Predictions of a model fitted to DFT for known or invented materials.

With an ML model of the study of adsorption in HSE06 (starting from r2SCAN+rVV10's structures), we obtain for the orthorhombic Tb3GdFe5Si8(110) surface (space group Cmcm) a HSE06 ΔE_ads(O) of -1.70 eV. Calculations on the (101) surface of CaIr2Al2 (space group I4/mmm) with an ML model of the study of adsorption in HSE06 (starting from r2SCAN's structures) yield a HSE06 ΔE_ads(H) of -0.78 eV. With ML-RPBE, we obtain for the tetragonal Sc3PoTe(001) surface (space group P4/nmm) a CO adsorption energy (RPBE) of -0.60 eV. With an ML model of the study of adsorption in HSE06+D4 (starting from r2SCAN's structures), we obtain for the (130) surface of LaPt2Au (space group Cmcm) an energy change on hydrogen adsorption using the HSE06 hybrid functional with Grimme's D4 dispersion of -0.71 eV. Calculations on the tetragonal LaNb6Zn2In5Sn(001) surface (space group P4/mmm) with an ML model of the study of adsorption in HSE06 (starting from r2SCAN+rVV10's structures) yield a CO adsorption energy (HSE06) of -0.81 eV. With ML-RPBE, we obtain for the (100) surface of Ba5Ir2 (space group C2/c) a CH3 adsorption energy (RPBE) of 0.55 eV. With an ML model of the study of adsorption in HSE06+D4 (starting from r2SCAN+rVV10's structures), we obtain for the tetragonal CoPt12Zn3(113) surface (space group P4/mmm) an energy change on oxygen adsorption using the HSE06 hybrid functional with Grimme's D4 dispersion of 0.92 eV. Calculations on the orthorhombic Ti2RhCu2(110) surface (space group Immm) with an ML model of the study of adsorption in HSE06+D4 (starting from r2SCAN's structures) yield an energy change on hydrogen adsorption using the HSE06 hybrid functional with Grimme's D4 dispersion of -0.94 eV. With ML-DFT (r2SCAN), we obtain for the orthorhombic Ru3GaAl2(100) surface (space group Cmmm) a fluorine adsorption energy calculated with the r²SCAN functional of -0.72 eV. With ML-RPBE, we obtain for the hexagonal Ce6Ti3Cu3Sb10(20-21) surface (space group P-6m2) a RPBE adsorption energy of N of -1.41 eV. With an ML model of the study of adsorption in HSE06+D4 (starting from r2SCAN+rVV10's structures), we obtain for the triclinic PaAl2SiC2(-115) surface (space group P1) an energy change on sulfur adsorption using the HSE06 hybrid functional with Grimme's D4 dispersion of -2.48 eV. Calculations on the (212) surface of Li4CaLa3C3N (space group P4/mmm) with an ML model of the study of adsorption in HSE06 (starting from r2SCAN's structures) yield a CO adsorption energy (HSE06) of -1.88 eV. With ML-DFT (r2SCAN), we obtain for the (310) surface of Y3Zn4Ga2 (space group C2/m) a ΔE_CO* (r2SCAN) of -1.61 eV. Calculations on the (110) surface of Nb2NiRh2 (space group C2/m) with ML-RPBE yield an OH adsorption energy (RPBE) of -1.24 eV. Calculations on the monoclinic Pd3AgTe(012) surface (space group P2_1/m) with ML-DFT (r2SCAN) yield a fluorine adsorption energy calculated with the r²SCAN functional of 0.36 eV. With ML-RPBE, we obtain for the (110) surface of ThGa2As (space group Cmcm) a CH3 adsorption energy (RPBE) of 0.59 eV. Calculations on the monoclinic BaAl2CeO6(001) surface (space group C2/c) with an ML model of the study of adsorption in HSE06 (starting from r2SCAN's structures) yield a HSE06 ΔE_ads(F) of 1.07 eV. Calculations on the rhombohedral Sc4Ag2ZnIn(10-11) surface (space group R-3m) with ML-DFT (r2SCAN) yield a ΔE_OH* (r2SCAN) of -2.46 eV. With ML-DFT (r2SCAN), we obtain for the orthorhombic Cu2FeAlO4(010) surface (space group Pmn2_1) a hydrogen adsorption energy calculated with the r²SCAN functional of 0.40 eV. With ML-RPBE, we obtain for the tetragonal Ti2ZrGe2(201) surface (space group P4/mbm) an OH adsorption energy (RPBE) of -1.98 eV. With an ML model of the study of adsorption in HSE06+D4 (starting from r2SCAN+rVV10's structures), we obtain for the rhombohedral Zn4TeSe3(11-20) surface (space group R3m) a HSE06-D4 adsorption energy of CO of -0.42 eV. With an ML model of the study of adsorption in HSE06+D4 (starting from r2SCAN's structures), we obtain for the orthorhombic Ce4IrO9(001) surface (space group Fmmm) a HSE06-D4 adsorption energy of CO of -1.21 eV. Calculations on the (100) surface of CaZn3S4 (space group P-43m) with an ML model of the study of adsorption in HSE06 (starting from r2SCAN's structures) yield a CO adsorption energy (HSE06) of -0.24 eV. With ML-RPBE, we obtain for the (110) surface of In3Ga (space group I-42d) a RPBE adsorption energy of H of 0.36 eV. With ML-RPBE, we obtain for the orthorhombic LuCuIn(101) surface (space group Pnma) a RPBE adsorption energy of C of 2.15 eV. Calculations on the (201) surface of GeO2 (space group C2/m) with an ML model of the study of adsorption in HSE06 (starting from r2SCAN's structures) yield a H2O adsorption energy (HSE06) of -1.05 eV. With an ML model of the study of adsorption in HSE06+D4 (starting from r2SCAN's structures), we obtain for the monoclinic ScTi4C6(112) surface (space group C2/m) an energy change on chlorine adsorption using the HSE06 hybrid functional with Grimme's D4 dispersion of -2.57 eV. Calculations on the rhombohedral Y2CoNi5(0001) surface (space group R3m) with ML-DFT (r2SCAN) yield a hydrogen adsorption energy calculated with the r²SCAN functional of -0.83 eV. With ML-RPBE, we obtain for the monoclinic Ti6Nb6GeC8S8(010) surface (space group C2/m) a RPBE adsorption energy of H of -0.07 eV. Calculations on the orthorhombic Ni3RhSi3(001) surface (space group Pnma) with ML-RPBE yield a RPBE adsorption energy of H of -0.31 eV. With ML-RPBE, we obtain for the hexagonal Ti2W3Au(10-10) surface (space group P6_3/mmc) an OH adsorption energy (RPBE) of -1.89 eV. With an ML model of the study of adsorption in HSE06+D4 (starting from r2SCAN's structures), we obtain for the monoclinic Sc2NiZn(100) surface (space group P2_1/m) an energy change on hydrogen adsorption using the HSE06 hybrid functional with Grimme's D4 dispersion of -1.00 eV.